Estimates from a network trained on simulations for materials that may not exist (not first-principles results):

Calculations on Y6IrBi2 [P-62m, no. 189] with ML-r2SCAN+rVV10 yield a formation energy from the elements of -0.78 eV atom⁻¹.
With ML-r2SCAN+rVV10 with HSE06 band edges, we obtain for the interface between Au (001) and SrHfO3 (001) (orthorhombic perovskite type) a φBn of 2.77 eV.
With ML-r²SCAN, we obtain for Ta8Zn7AuC7O [P-4m2, no. 115] a formation energy from the elements of -0.53 eV atom⁻¹.
With ML-r2SCAN+rVV10, we obtain for the (0001) surface of Rh4C3Bi2 [R-3m] a workfunction of 3.93 eV.